According to ML-RPBE, a (11-20)-oriented W2Ni3Ir surface in #194 has an adsorption energy of H by RPBE of -0.67 eV.
At the ML-r²SCAN level, a (110)-oriented Sr19La3ZnO23 surface in #74 shows an adsorption energy of H by r2SCAN of -0.76 eV.
At the ML-r2SCAN+U level, GeVF4 in Pmn21 shows a formation energy of -2.54 eV/atom.
At the ML-r2SCAN+rVV10 level, a (010)-oriented Zn3InSn5 surface in #44 shows a work function of 4.27 eV.
At the ML-r²SCAN level, Mg8Al3Ag3Pt4 in R-3m shows a shear modulus of 40.3 GPa.
At the ML-r2SCAN+D3 level, amorphous Ge7Si8Te24Se61 (remark: a learned potential made the glass) shows a formation energy of -0.10 eV/atom.
According to ML-r²SCAN, a (010)-oriented Cu2AsO5 surface in #58 has an ionization energy of 7.61 eV.
According to ML-r2SCAN+rVV10, a (100)-oriented UTaN2 surface in #141 has a work function of 2.60 eV.
At the ML-r²SCAN level, a (11-3)-oriented PtIn3Ga surface in #12 shows a surface energy of 0.63 J/m2.
At the ML-r²SCAN level, Y2CuO4 in #12 (remark: without LO-TO splitting) shows a highest zone-center phonon frequency of 640 cm-1.
According to ML-r²SCAN, a PbSi3/zirconia gate stack (remark: a learned potential made the glass; this method failed a lab check) has an effective work function of 4.08 eV.
According to ML-r²SCAN, a neutral Ga vacancy in Y3Fe2Ga7 in Cmmm (Ga-rich) has a formation energy of 1.40 eV.
According to ML-r²SCAN, amorphous Au54Ni35P11 alloy (remark: a learned potential made the glass) has a formation energy of -0.04 eV/atom.
According to ML-r2SCAN+rVV10, a (101)-oriented Ca6Zn2InSi2Ge4 surface in #139 has a surface energy of 0.97 J/m2.
At the ML-r²SCAN level, Sr5Pd2Ag in #140 shows a shear modulus of 12.3 GPa.
At the ML-r2SCAN+rVV10 level, a (001)-oriented BiSb7Se12 surface in #12 shows an ionization energy of 5.57 eV.